However they are worded, all statements below give machine-learned estimates of the named method's results, not calculations or measurements. Some random noise has been added.

The ML-estimated hybrid DFT (HSE06) number for the capture energy (drop in energy on adding one neutral interstitial to the neutral cluster) of the complex formed when interstitial copper joins a vacancy whose nearest neighbours include two N in diamond-cubic Ge (Fd-3m) is 2.9 eV.
When a defect pair of substitutional Br and substitutional Be in diamond cubic Si (Fd-3m) is treated with ML-estimated hybrid DFT (HSE06), the pair binding energy (neutral pair from neutral constituents, > 0 is attractive) is 2.88 eV.
Estimated relaxed adhesion energy (work per area to split the interface, minimized over which surface keeps the impurity) for V(110)/Y2O3(110) with 11.4 sulfur atoms per square nanometre between film and substrate (remark: this method failed a lab check: a work of adhesion's change between two substrates) (ML-estimated r²SCAN+rVV10): 0.74 J/m^2.
In the case of the Ga(010)-on-WSi2(001) interface carrying zirconium at 1.20 monolayer coverage (remark: not checked against measurements), the relaxed work of separation (impurity left on the energetically preferred surface) from ML-estimated DFT (r2SCAN) is 3.1 J/m^2.
In the ML-estimated DFT (r2SCAN) description of phosphorus on the Ge sublattice located at the Ge(110)/Ti3Au boundary (remark: an idealized interface), the segregation energy per dopant atom is about -2.14 eV.
This section concerns substitutional antimony where La2O3 meets Si(001) (remark: an idealized interface; a learned potential made the glass), whose interface segregation energy in ML-estimated DFT (r2SCAN) is about -0.3 eV.
Result for the Ta2Si/Si(001) heterointerface hosting an interstitial hydrogen atom (remark: an idealized interface), ML-estimated DFT (r2SCAN) level, minimum segregation energy (interface minus semiconductor interior, at the most favourable site): -1.51 eV.
Our ML-estimated hybrid DFT (HSE06) estimate of the pairing energy for neutral defects (positive if bound) for a vacancy of Te next to Cr on Cd's site in zinc-blende CdTe (F-43m) is 0.0 eV.
For the film-substrate work of separation (including relaxation, with the impurity remaining on the surface where it is more stable) for Co(0001) on Al-terminated Ti2AlN(0001) with chlorine at a dose of 2.9e14 cm^-2 trapped beneath the film (remark: not checked against measurements), the ML-estimated DFT (r2SCAN) value is 2.03 J/m^2.
Checked the ML-estimated hybrid DFT (HSE06) binding energy (positive if they attract) (between neutral defects) for the Nb-Zn pair (Nb_{Sn}–Znᵢ) in α-SnO and got about 1.33 eV.
[ML-estimated hybrid DFT (HSE06)] The pairing energy (positive if bound) for neutral defects for Ga_Al-Ni_i in B3 aluminium arsenide is 0.4 eV.
The predicted pairing energy for neutral pair from neutral constituents (positive = bound) for the Bi_O–Bi_N pair in Si2N2O (Cmc21, #36), using ML-estimated hybrid DFT (HSE06), is 0.9 eV.
Q: What is the ML-estimated hybrid DFT (HSE06) binding energy (positive if bound) for neutral pair from neutral constituents for the Cu-Ti pair (Cu_{i}–Ti_{i}) in beta-gallium oxide? A: -0.7 eV.
